Estimated by a model fitted to DFT

Within ML-r2SCAN+rVV10, a LaGa₂(0001) [P6/mmm]/Dy(0001) [P6₃/mmc] junction is found to have a work per unit area to separate the interface into two free surfaces of 2.74 J m⁻². I-42d SiO2(001) on P213 OsSi(100) was studied in ML-r2SCAN+rVV10, where its work per unit area to separate the interface into two free surfaces equals 2.65 J m⁻². Within ML-r2SCAN+rVV10, a MoO₂(001) [P4₂/mnm]/W(100) [Im-3m] junction is found to have a work per unit area to separate the interface into two free surfaces of 4.09 J m⁻². Within ML-r2SCAN+rVV10, a DyNiSb(110) [F-43m]/CuAlTe₂(110) [I-42d] junction is found to have a work per unit area to separate the interface into two free surfaces of 1.42 J m⁻². Within ML-r2SCAN+rVV10, a Pb(110) [Fm-3m]/Mo₃B₂(201) [P4/mbm] junction is found to have a work per unit area to separate the interface into two free surfaces of 2.07 J m⁻². a Pt₃Si(11-1) [C2/m]/MoS₂(0001) [R3m] junction was studied in ML-r2SCAN+rVV10 (remark: this method failed a lab check: work of separation), where its work per unit area to separate the interface into two free surfaces equals 1.14 J m⁻². a PtSi(101) [Pnma]/CaZnF₄(001) [I4₁/a] junction was studied in ML-r2SCAN+rVV10 (remark: this method failed a lab check: work of separation), where its work per unit area to separate the interface into two free surfaces equals 0.66 J m⁻². Within ML-r2SCAN+rVV10, Pm-3m TaIr3(110) on Pm-3m ZrRu(100) is found to have a work per unit area to separate the interface into two free surfaces of 5.36 J m⁻².